Q: What does ML-r²SCAN give for SrPt2Zn5 (space group Immm, no. 71)?
A: The absorption cross section per unit volume of a small sphere in water from 700 to 1350 nm is 3.86 μm²/μm³.

Q: What does ML-r²SCAN give for SrPtAuGe2 (space group P4/nmm, no. 129)?
A: The absorption cross section per unit volume of a small sphere in water from 700 to 1350 nm is 5.73 μm²/μm³.

Q: What does ML-r²SCAN give for Zn8Ge (space group I4/mmm, no. 139)?
A: The absorption cross section per unit volume of a small sphere in water from 700 to 1350 nm is 0.596 μm²/μm³.

Q: What does ML-r²SCAN give for Sr5Ni6Ge6 (space group Im-3m, no. 229)?
A: The absorption cross section per unit volume of a small sphere in water from 700 to 1350 nm is 7.57 μm²/μm³.

Q: What does ML-r²SCAN give for AuSr4TeLa2 (space group P2/m, no. 10)?
A: The absorption cross section per unit volume of a small sphere in water from 700 to 1350 nm is 8.7 μm²/μm³.

Q: What does ML-r²SCAN give for Ca2GaBiN (space group P-42m, no. 111)?
A: The absorption cross section per unit volume of a small sphere in water from 700 to 1350 nm is 8.38 μm²/μm³.

Task: estimate the ML-r²SCAN result for LaAg5In2 (space group Pnma, no. 62).
Answer: absorption cross section per unit volume of a small sphere in water from 700 to 1350 nm 4.08 μm²/μm³

Q: What does ML-r²SCAN give for Ba3Co4Bi7 (space group C2/m, no. 12)?
A: The absorption cross section per unit volume of a small sphere in water from 700 to 1350 nm is 5.27 μm²/μm³.

Q: What does ML-r²SCAN give for VCoRhIr (space group Pmmm, no. 47)?
A: The absorption cross section per unit volume of a small sphere in water from 700 to 1350 nm is 2.13 μm²/μm³.

Task: estimate the ML-r²SCAN result for SrAg2Ce2 (space group P4/nmm).
Answer: absorption cross section per unit volume of a small sphere in water from 700 to 1350 nm 6.36 μm²/μm³

Task: estimate the ML-r²SCAN result for Ag3Zn7Hf2 (space group P2/m, no. 10).
Answer: absorption cross section per unit volume of a small sphere in water from 700 to 1350 nm 4.31 μm²/μm³

Q: What does ML-r²SCAN give for PmScAs2 (space group R-3m, no. 166)?
A: The absorption cross section per unit volume of a small sphere in water from 700 to 1350 nm is 4.15 μm²/μm³.

Q: What does ML-r²SCAN give for Au2MgPd4Ga3 (space group P-3, no. 147)?
A: The absorption cross section per unit volume of a small sphere in water from 700 to 1350 nm is 4.17 μm²/μm³.

Q: What does ML-r²SCAN give for Mn2Al9In2Ru8 (space group P4mm, no. 99)?
A: The absorption cross section per unit volume of a small sphere in water from 700 to 1350 nm is 5.59 μm²/μm³.

Task: estimate the ML-r²SCAN result for Zn6Al (space group R-3, no. 148).
Answer: absorption cross section per unit volume of a small sphere in water from 700 to 1350 nm 1.46 μm²/μm³

Q: What does ML-r²SCAN give for Hf3Zn3Cu3Ni2Au (space group R-3, no. 148)?
A: The absorption cross section per unit volume of a small sphere in water from 700 to 1350 nm is 5.75 μm²/μm³.

Q: What does ML-r²SCAN give for La2Ir3PtSn4 (space group R-3, no. 148)?
A: The absorption cross section per unit volume of a small sphere in water from 700 to 1350 nm is 6.48 μm²/μm³.

Q: What does ML-r2SCAN+rVV10 give for PbSeS (space group I4/mcm, no. 140)?
A: The absorption cross section per unit volume of a small sphere in water from 700 to 1350 nm is 2.27 μm²/μm³.

Task: estimate the ML-r2SCAN+rVV10 result for RaTe5 (space group Cmmm, no. 65).
Answer: absorption cross section per unit volume of a small sphere in water from 700 to 1350 nm 3.68 μm²/μm³

Task: estimate the ML-r²SCAN result for Sr12Co5Al (space group Immm, no. 71).
Answer: absorption cross section per unit volume of a small sphere in water from 700 to 1350 nm 7.35 μm²/μm³

Q: What does ML-r²SCAN give for Nb3AlMg (space group Cmcm, no. 63)?
A: The absorption cross section per unit volume of a small sphere in water from 700 to 1350 nm is 4.42 μm²/μm³.

Q: What does ML-r²SCAN give for ThCuZr (space group P-62m)?
A: The absorption cross section per unit volume of a small sphere in water from 700 to 1350 nm is 3.49 μm²/μm³.

Task: estimate the ML-r²SCAN result for W4MnSi2 (space group C2, no. 5).
Answer: absorption cross section per unit volume of a small sphere in water from 700 to 1350 nm 3.88 μm²/μm³

Task: estimate the ML-r²SCAN result for SrAsSb6 (space group P4/mmm, no. 123).
Answer: absorption cross section per unit volume of a small sphere in water from 700 to 1350 nm 2.69 μm²/μm³

Task: estimate the ML-r²SCAN result for Pd5Te2 (space group C2/c, no. 15).
Answer: absorption cross section per unit volume of a small sphere in water from 700 to 1350 nm 5.59 μm²/μm³

Task: estimate the ML-r²SCAN result for Mg2Ca5 (space group R-3m, no. 166).
Answer: absorption cross section per unit volume of a small sphere in water from 700 to 1350 nm 4.30 μm²/μm³

Q: What does ML-r²SCAN give for Sc3Zr3RhSe2 (space group P-62m)?
A: The absorption cross section per unit volume of a small sphere in water from 700 to 1350 nm is 4.69 μm²/μm³.

Task: estimate the ML-r²SCAN result for Ca2CuAl7 (space group P4mm).
Answer: absorption cross section per unit volume of a small sphere in water from 700 to 1350 nm 4.43 μm²/μm³

Q: What does ML-r²SCAN give for Sc6SiAgC5 (space group P-1)?
A: The absorption cross section per unit volume of a small sphere in water from 700 to 1350 nm is 6.02 μm²/μm³.

Task: estimate the ML-r²SCAN result for BaIn13 (space group Fm-3c, no. 226).
Answer: absorption cross section per unit volume of a small sphere in water from 700 to 1350 nm 1.76 μm²/μm³

Q: What does ML-r2SCAN+rVV10 give for Sr5Th10Sb9Rh3 (space group P6_3/mmc, no. 194)?
A: The absorption cross section per unit volume of a small sphere in water from 700 to 1350 nm is 7.30 μm²/μm³.

Task: estimate the ML-r²SCAN result for V2Ag3Zn (space group P4/mmm, no. 123).
Answer: absorption cross section per unit volume of a small sphere in water from 700 to 1350 nm 4.44 μm²/μm³